Surrogate-model predictions

| Compound | Theory | Work of separation W$_{sep}$ [J/m2] |
|---|---|---|
| Imma Zn2SnO4(101) [spinel (111)] on P63/mmc MoTe2(0001) | surrogate r2SCAN+rVV10 | 0.6 |
| yttrium monosilicide (001)/tin(110) stack | surrogate r2SCAN+rVV10 | 1.7 |